Rough figures, taken from calculations and perturbed at random.

The approximate r²SCAN functional places the migration energy along [1 2 -1] for S hopping between interstitial positions in LaAlO3 (R-3c, rhombohedral, 2+ charge state) at about 1.57 eV.
Going by approximate r²SCAN, the energy barrier for three-dimensional migration for Br hopping between interstitial positions in AlN (P6_3mc, wurtzite, 1+ charge state) (remark: In r2SCAN another form that isn't compact lies up to 0.2 eV below the one that the barrier counts from) should be 1.50 eV.
With exchange and correlation described by approximate r²SCAN, the migration energy along [0 0 1] for Mo hopping between interstitial positions in ZrSiO4 (I4_1/amd, zircon-type, 2+ charge state, unpaired electrons: 2) is about 1.72 eV.
The approximate r²SCAN prediction for the migration energy barrier E_m parallel to the (0 0 1) plane of Cl migration by the interstitial mechanism in InGaAs2 (P-4m2, ordered zinc-blende, charge +1) is about 1.50 eV.
Using approximate HSE, we find that the migration energy along [1 1 0] for Ge-vacancy-assisted migration of Ge-site Sr in GeO2 (P4_2/mnm, rutile, 6- charge state) (remark: The guest and the vacancy have formal charges of one sign, so they may repel, and be kept together only by the definition) is about 2.91 eV.
Density functional theory with approximate r²SCAN puts the migration energy barrier E_m parallel to the (0 0 1) plane for N migration by the vacancy mechanism in BeO (P63mc, wurtzite, on O's site, paired with a vacancy of O, charge +1) at about 2.18 eV.
Evaluating the energy barrier for three-dimensional migration for O-vacancy-assisted migration of O-site S in HfSiO4 (I4_1/amd, zircon-type, neutral charge state) (remark: At the highest saddle the closed shell isn't the lowest electronic state) with approximate HSE gives about 4.59 eV.
[approximate r²SCAN] The energy barrier for three-dimensional migration for Si-vacancy-assisted migration of Si-site Se in Si (Fd-3m, diamond-cubic, neutral charge state, unpaired electrons: 2) (remark: If the spin changes on the way, to 0 unpaired electrons, the barrier in r2SCAN could be as low as 2.00 eV; If the spin changes on the way, to 0 unpaired electrons, the barrier in HSE06 could be as low as 2.01 eV) is 2.0 eV.
The approximate HSE functional places the migration energy barrier E_m parallel to the (0 0 1) plane for Al-vacancy-assisted migration of Al-site Hf in Al2O3 (R-3c, corundum, 2- charge state) at about 2.25 eV.
